Approximate values: calculated results with some random noise added.

Approximate r2SCAN predicts the metastable (-1/-2) CTL above the VBM for a scandium–strontium defect pair (ScHf–SrHf) in polar orthorhombic hafnia (Pca21) to be 0.24 eV.
The approximate HSE06 result for the metastable (0/-1) CTL above the VBM of a silicon–hydrogen defect pair (Si_Hf–H_i) in monoclinic hafnia (P21/c) is about 2.4 eV.
The metastable (+3/+2) CTL above the VBM for a boron–carbon defect pair (BSi–CO) in low quartz (silicon dioxide) (remark: B_Si–C_O(+3) may not be converged; the host may rearrange around B_Si–C_O(+3)), according to approximate r2SCAN, is about 1.47 eV.
For a system consisting of C on O's site next to Ti on Hf's site in HfO2 (Pca21) (remark: the host may rearrange around C_O–Ti_Hf(+4)), the approximate r2SCAN metastable (+4/+3) CTL above the VBM is 1.46 eV.
For a tin–tin defect pair (SnZn–SnZn) in wurtzite zinc(II) oxide (P63mc), approximate HSE06 gives the metastable (+3/+2) CTL above the VBM as 1.36 eV.
If you need the metastable (-1/-2) CTL above the VBM for a scandium–strontium defect pair (ScHf–SrHf) in baddeleyite-type hafnia (remark: the host may rearrange around Sc_Hf–Sr_Hf(-1)), approximate PBE0 gives 2.19 eV.
Approximate PBE0 metastable (+4/+3) CTL above the VBM for a nitrogen substitutional on oxygen (NO) in cubic yttria (Ia-3): 1.86 eV.
For a system consisting of Mg on Sc's site next to Mg on Sc's site in cubic Sc2O3 (Ia-3), the approximate r2SCAN metastable (-1/-2) CTL above the VBM is 0.83 eV.
Evaluating the metastable (0/-1) CTL above the VBM for Ge on Al's site next to Si on Al's site in alpha-Al2O3 (R-3c) with approximate r2SCAN gives about 6.48 eV.
Within the approximate HSE06 approximation, the metastable (-1/-2) CTL above the VBM for a calcium–germanium defect pair (CaAl–GeAl) in sapphire (aluminum oxide) takes the value about 5.7 eV.
Property: metastable (-2/-3) CTL above the VBM; system: a scandium vacancy (VSc) in cubic scandia; approximate r2SCAN value: 1.22 eV.
The metastable (0/-1) CTL above the VBM for P on C's site next to interstitial O in 4H-SiC (P63mc), according to approximate r2SCAN, is 1.1 eV.
Approximate HSE06 metastable (-3/-4) CTL above the VBM for a barium–tin defect pair (BaHf–SnHf) in m-hafnia (remark: some electrons of Ba_Hf–Sn_Hf(-4) may be the host's own; the host may rearrange around Ba_Hf–Sn_Hf(-4)): about 4.7 eV.
